Estimates for ideal, clean interfaces

Compound	Theory	Remark	Work of separation W<sub>sep</sub> [J/m2]
Re(0001) on BaO(001) (rock salt structure)	estimated r2SCAN+rVV10	this method failed a lab check: a work of adhesion's change between two substrates	1.2
cubic Li<sub>2</sub>S(110)/cubic ZnGa<sub>2</sub>O<sub>4</sub>(110)	estimated r2SCAN+rVV10	-	1.3
tetragonal Hf<sub>2</sub>Ge(112)/monoclinic Ta<sub>2</sub>Te<sub>3</sub>(20-1)	estimated r2SCAN+rVV10	-	1.4
α-Tl(10-10)/orthorhombic ZrPtGe(001)	estimated r2SCAN+rVV10	-	1.7
rhombohedral NaRhO<sub>2</sub>(10-14)/cubic FeSi(100)	estimated r2SCAN+rVV10	-	2.8
Au(001)/TiAl-terminated Ti<sub>3</sub>AlC(111) interface	estimated r2SCAN+rVV10	this method has passed no lab check, and failed one on pairs that react	3.9
tetragonal BaTiO<sub>3</sub>(110)/monoclinic Gd<sub>3</sub>BiO<sub>3</sub>(100)	estimated r2SCAN+rVV10	-	1.8
P63/mmc Zr3Al3C5(0001) on R-3m RbHoO2(0001)	estimated r2SCAN+rVV10	this method failed a lab check: work of separation	0.4
Pnma PtSi(011) on P63/mmc PtSn(10-10)	estimated r2SCAN+rVV10	-	2.4
P63/mmc Ru(10-10) on Pnma SrHfO3(010)	estimated r2SCAN+rVV10	this method failed a lab check: work of separation	2.1
cubic SrHg(110)/trigonal Ta<sub>2</sub>C(01-11)	estimated r2SCAN+rVV10	-	2.1
B2 PrCd(100)/cubic CaSe(100)	estimated r2SCAN+rVV10	this method failed a lab check: work of separation	0.8
tetragonal SrGa<sub>4</sub>(103)/monoclinic TaSb<sub>2</sub>(20-1)	estimated r2SCAN+rVV10	-	1.3
rhombohedral Ti<sub>5</sub>Al<sub>2</sub>C<sub>3</sub>(0001)/orthorhombic V<sub>3</sub>B<sub>4</sub>(001)	estimated r2SCAN+rVV10	-	4.3
Fm-3m Au(111) on Fm-3m InTe(100)	estimated r2SCAN+rVV10	-	1.2
Al3Sc(111) on Zr-ended Zr2SnC(0001) (211 MAX structure)	estimated r2SCAN+rVV10	this method has passed no lab check, and failed one on pairs that react	3.3
Sb(0001) on Nb2C(0001) (anti-CdI2 structure)	estimated r2SCAN+rVV10	this method has passed no lab check, and failed one on pairs that react	2.2
orthorhombic HfSi<sub>2</sub>(010)/orthorhombic AlInN<sub>2</sub>(010) [wurtzite (10-10)]	estimated r2SCAN+rVV10	this method failed a lab check: work of separation	2.6
Fm-3m Xe(111) on Fm-3m BaF2(111)	estimated r2SCAN+rVV10	-	0.2
orthorhombic CaAg(111)/orthorhombic AlInN<sub>2</sub>(010) [wurtzite (10-10)]	estimated r2SCAN+rVV10	this method failed a lab check: work of separation	2.3
Ti(0001)/polar orthorhombic hafnia-type ZrO<sub>2</sub>(210) interface	estimated r2SCAN+rVV10	this method failed a lab check: a work of adhesion's change between two substrates	2.5
orthorhombic YSi(010)/monoclinic Te<sub>2</sub>O<sub>5</sub>(001)	estimated r2SCAN+rVV10	this method failed a lab check: work of separation	2.6
H-phase Ti<sub>2</sub>AlN(0001)/cubic Laves phase YPt<sub>2</sub>(111)	estimated r2SCAN+rVV10	-	4.8
P-62m TaN(10-10) on Ima2 Ca2Al2O5(010)	estimated r2SCAN+rVV10	this method failed a lab check: work of separation	2.8